MoWO5 (P2_1, monoclinic) by ML-DFT-r2SCAN -> C11 304 GPa
Re2GePtAu (Pmmm, orthorhombic) by ML-DFT-r2SCAN -> C11 356 GPa
ZnIn2Ba3 (P4/mmm, tetragonal) by ML-DFT-r2SCAN -> C11 39 GPa
K2Sb4O11 (C2/m) by ML-DFT-r2SCAN -> C11 126 GPa
Ni6ScSi4 (P-6m2, hexagonal) by ML-DFT-r2SCAN -> C11 296 GPa
IrRu4Hf5 (C222_1, orthorhombic) by ML-DFT-r2SCAN -> C11 361 GPa
Ba2La3CuSb4 (P-3m1) by ML-DFT-r2SCAN -> C11 80 GPa
Mn3S (P-31m, trigonal) by ML-DFT-r2SCAN -> C11 123 GPa
CuRu3Zr8 (C222, orthorhombic) by ML-DFT-r2SCAN -> C11 182 GPa
La9Cd3In9Co2Ru4 (P-6m2) by ML-DFT-r2SCAN -> C11 108 GPa
ScTe2 (R3m) by ML-r²SCAN+rVV10 -> C11 67 GPa
Nb3Cu2O8 (P6_3mc, hexagonal) by ML-r²SCAN+U -> C11 236 GPa
KSbO2 (Pmmm, orthorhombic) by ML-DFT-r2SCAN -> C11 75 GPa
SnRh5Fe4 (P4/mmm, tetragonal) by ML-DFT-r2SCAN -> C11 298 GPa
La2NaKBr8 (P2/m, monoclinic) by ML-r²SCAN+rVV10 -> C11 24 GPa
Cu2Se3 (P6_3/mmc, hexagonal) by ML-r²SCAN+rVV10 -> C11 106 GPa